Output of a DFT surrogate for known or invented materials

When Zr2RhCu3Ge4 (P-4m2) is calculated with ML-DFT (r2SCAN), the colour CIELAB (L*) is 80.
When Sr3Zn4P2 (C2/m) is calculated with ML-DFT (r2SCAN), the colour CIELAB (L*) is 70.
We ran ML-DFT (r2SCAN) on Mn7Ga7Ni7PdPt2Rh7 (I-4m2) and found that its colour CIELAB (L*) is 78.
When MnCu4Ni8 (I4/mmm) is calculated with ML-DFT (r2SCAN), the colour CIELAB (L*) is 83.
We ran ML-DFT (r2SCAN) on La4CuInAs2 (P-6m2) and found that its colour CIELAB (L*) is 68.
We ran ML-DFT (r2SCAN) on Sc2Ga5In (Pbam) and found that its colour CIELAB (L*) is 87.
We ran ML-r²SCAN+rVV10 on NaHPo (Amm2) and found that its colour CIELAB (L*) is 76.
We ran ML-DFT (r2SCAN) on Mo3PaGa2Ge2 (P3m1) and found that its colour CIELAB (L*) is 76.
When Rh6As2B (Fm-3m) is calculated with ML-DFT (r2SCAN), the colour CIELAB (L*) is 82.
We ran ML-DFT (r2SCAN) on Y3ZnIn2 (P4/mmm) and found that its colour CIELAB (L*) is 80.
When BiLa3Pt2 (Cmmm) is calculated with ML-DFT (r2SCAN), the colour CIELAB (L*) is 73.
When Pb6C2O3N (C2/m) is calculated with ML-DFT (r2SCAN), the colour CIELAB (L*) is 60.